1. HgBeSe2 [Pna21], Sr substituting for Hg: ML-HSE06 (remark: further charges may be stable) (-1/0) level relative to the valence band maximum 2.27 eV
2. Zn2Rh2B [Immm]: ML-r2SCAN room-temperature resistivity 10.5 micro-ohm cm